Neural-network predictions for possibly hypothetical materials.

ML-r2SCAN, against HSE06's band edges run on Mg₄Cd₃Se₂S₅ in I4̄m2, tetragonal, N dopant on a Se site (N_Se) finished: min(ET − EV, EC − ET) for the deepest defect level = 0.8 eV
ML-r2SCAN+rVV10, against HSE06's band edges run on RbErZnSe₃ in Cmcm, orthorhombic, Ni dopant on a Zn site (Ni_Zn) (remark: 4f levels left out) finished: min(ET − EV, EC − ET) for the deepest defect level = 1.1 eV
ML-r2SCAN, against HSE06's band edges run on cadmium sulphide in F4̄3m, cubic, interstitial Cl atom (Clᵢ) finished: min(ET − EV, EC − ET) for the deepest defect level = 0.7 eV
ML-r2SCAN, against HSE06's band edges run on aluminium phosphate in P2/c, monoclinic, interstitial Cl atom (Clᵢ) finished: min(ET − EV, EC − ET) for the deepest defect level = 2.7 eV
ML-r2SCAN, against HSE06's band edges run on Cu₂Al₂Se₃S in C2, monoclinic, Mn dopant on an Al site (Mn_Al) finished: min(ET − EV, EC − ET) for the deepest defect level = 0.7 eV
ML-r2SCAN+rVV10, against HSE06's band edges run on LiCd2Zn2AlS6 in P21, P on S's site finished: min(ET − EV, EC − ET) for the deepest defect level = 1.3 eV
ML-r2SCAN, against HSE06's band edges run on ordered Ga₀.₁₂₅Al₀.₈₇₅N in Cm, monoclinic, Pd dopant on an Al site (Pd_Al) finished: min(ET − EV, EC − ET) for the deepest defect level = 2.4 eV
ML-r2SCAN+rVV10, against HSE06's band edges run on GeAs₂Te₄ in R3̄m, rhombohedral, interstitial H atom (Hᵢ) finished: min(ET − EV, EC − ET) for the deepest defect level = 0.13 eV
ML-r2SCAN, against HSE06's band edges run on Hf₇SiO₁₆ in P1, triclinic, interstitial H atom (Hᵢ) finished: min(ET − EV, EC − ET) for the deepest defect level = 2.0 eV
ML-r2SCAN, against HSE06's band edges run on MgCu2Ge4Se9S2 in P-1, Bi on Ge's site finished: min(ET − EV, EC − ET) for the deepest defect level = 0.7 eV
ML-r2SCAN+rVV10, against HSE06's band edges run on CuGaGe₂P₄ in Pc, monoclinic, interstitial H atom (Hᵢ) finished: min(ET − EV, EC − ET) for the deepest defect level = 0.5 eV
ML-r2SCAN, against HSE06's band edges run on scandium vanadate in I4₁/a, tetragonal, Mg dopant on a vanadium site (Mg_V) finished: min(ET − EV, EC − ET) for the deepest defect level = 1.6 eV
ML-r2SCAN+rVV10, against HSE06's band edges run on tetraarsenic tetrasulfide in P2₁/c, monoclinic, P dopant on a S site (P_S) finished: min(ET − EV, EC − ET) for the deepest defect level = 1.0 eV
ML-r2SCAN+rVV10, against HSE06's band edges run on ThPI in R3̄m, rhombohedral, Te dopant on an I site (Te_I) finished: min(ET − EV, EC − ET) for the deepest defect level = 0.39 eV
ML-r2SCAN, against HSE06's band edges run on Sr₄SnN₄ in P1̄, triclinic, Na dopant on a Sr site (Na_Sr) finished: min(ET − EV, EC − ET) for the deepest defect level = 0.6 eV
ML-r2SCAN, against HSE06's band edges run on silica in P3₂21, trigonal, Sn dopant on a Si site (Sn_Si) finished: min(ET − EV, EC − ET) for the deepest defect level = 1.7 eV